These calculated values have been blurred a little, so none is exact

| Compound | Space group | Case | Theory | Transition level above valence band (+1/0) [eV] |
|---|---|---|---|---|
| polar orthorhombic HfO2 | Pca21 | nearest-neighbor pair of a Ta_Hf substitution and Sc on the Hf site | approximate HSE06 | 0.54 |